Estimates for ideal, clean interfaces

Within ML-predicted r2SCAN+rVV10, Al(001) on top of calcite-structured CaCO3(10−14) (remark: this method failed a lab check: a work of adhesion's change between two substrates) is found to have an interface separation energy of 0.53 J m-2.
Within ML-predicted r2SCAN+rVV10, Ba2BiSbO6(10-14) (R-3) grown on PbF2(110) (Fm-3m) is found to have a work of separation per unit area of 0.66 J m-2.
Cmce Ga(111) on Im-3m Na(110) was studied in ML-predicted r2SCAN+rVV10, where its work of separation per unit area equals 1.26 J m-2.
Within ML-predicted r2SCAN+rVV10, ScRh3(111) (Pm-3m) grown on Re(0001) (P6_3/mmc) is found to have a work of separation per unit area of 5.52 J m-2.
Within ML-predicted r2SCAN+rVV10, Cmce Ga(100) on Pm-3m TiRe(100) is found to have a work of separation per unit area of 4.2 J m-2.
Within ML-predicted r2SCAN+rVV10, Fm-3m Co2MnSi(110) on Fd-3m MgAl2O4(100) (remark: this method failed a lab check: work of separation) is found to have a work of separation per unit area of 1.54 J m-2.
Within ML-predicted r2SCAN+rVV10, FeB(001) (Pnma) grown on Ti2N(110) (P4_2/mnm) is found to have a work of separation per unit area of 4.24 J m-2.
Within ML-predicted r2SCAN+rVV10, BiOBr(001) (P4/nmm) grown on Cu2ZnSnS4(001) (I-4) is found to have a work of separation per unit area of 0.43 J m-2.
I41md NbAs(001) on I-4 Zr3Te(100) was studied in ML-predicted r2SCAN+rVV10, where its work of separation per unit area equals 3.01 J m-2.
Ni3N(10-11) (P6_322) grown on Co(10-11) (P6_3/mmc) was studied in ML-predicted r2SCAN+rVV10, where its work of separation per unit area equals 4 J m-2.
Nb3Au(111) (Pm-3n) grown on Zr2Se(010) (Pnnm) was studied in ML-predicted r2SCAN+rVV10, where its work of separation per unit area equals 3.11 J m-2.
Fd-3m LaRh2(111) on P4/mmm MnPt(001) was studied in ML-predicted r2SCAN+rVV10, where its work of separation per unit area equals 2.92 J m-2.